Machine-learning estimates for possibly hypothetical materials:

According to ML-r²SCAN, against HSE06's band edges, Ge on S's site in Mg3CdS4 (P-43m) has a distance of the deepest charge transition level from the closer band edge of 1.60 eV. According to ML-r²SCAN+rVV10, against HSE06's band edges, Si on the Se site (SiSe) in Cd4Se3S (Pmn2_1) has a distance of the deepest charge transition level from the closer band edge of 0.73 eV. According to ML-r²SCAN, against HSE06's band edges, Fe on the Sn site (FeSn) in Zr6SnCO16 (Cmce) has a distance of the deepest charge transition level from the closer band edge of 1.79 eV. At the ML-r²SCAN, against HSE06's band edges level, Al in an interstitial position (Al_i) in SrSiO3 (C2/c) shows a distance of the deepest charge transition level from the closer band edge of 2.09 eV. According to ML-r²SCAN, against HSE06's band edges, Cu in an interstitial position (Cu_i) in BeSe (beryllium selenide) (F-43m) has a distance of the deepest charge transition level from the closer band edge of 0.63 eV. According to ML-r²SCAN, against HSE06's band edges, Sb in an interstitial position (Sb_i) in MgSiO3 (P2_1/c) has a distance of the deepest charge transition level from the closer band edge of 2.77 eV. According to ML-r²SCAN+rVV10, against HSE06's band edges, Cu on the In site (CuIn) in AgInGeS3 (Cmcm) has a distance of the deepest charge transition level from the closer band edge of 0.60 eV. According to ML-r²SCAN, against HSE06's band edges, interstitial Co in Sn3GeO8 (Immm) has a distance of the deepest charge transition level from the closer band edge of 1.01 eV. At the ML-r²SCAN+rVV10, against HSE06's band edges level, Cl in an interstitial position (Cl_i) in Ge2P2Se6 (R-3) shows a distance of the deepest charge transition level from the closer band edge of 0.54 eV. According to ML-r²SCAN, against HSE06's band edges, interstitial Te in Zn2PtO4 (Pbca) has a distance of the deepest charge transition level from the closer band edge of 1.28 eV. At the ML-r²SCAN, against HSE06's band edges level, Ti on the Ge site (TiGe) in Mg2SnGeP4 (I-4) shows a distance of the deepest charge transition level from the closer band edge of 0.474 eV. At the ML-r²SCAN, against HSE06's band edges level, Ir on Ga's site in Ga3AlN4 (Cm) shows a distance of the deepest charge transition level from the closer band edge of 1.55 eV. According to ML-r²SCAN+rVV10, against HSE06's band edges, N on the O site (NO) in Ba5P2O2 (Ima2) has a distance of the deepest charge transition level from the closer band edge of 0.63 eV. At the ML-r²SCAN+rVV10, against HSE06's band edges level, W in an interstitial position (W_i) in Ag2HgGeTe3S (Cm) shows a distance of the deepest charge transition level from the closer band edge of 0.224 eV. At the ML-r²SCAN+rVV10, against HSE06's band edges level, Te vacancy in Al2SnTe2 (P-3m1) shows a distance of the deepest charge transition level from the closer band edge of 0.398 eV. According to ML-r²SCAN, against HSE06's band edges, C on the N site (CN) in LiZnGe3N5 (P2_1) has a distance of the deepest charge transition level from the closer band edge of 1.25 eV.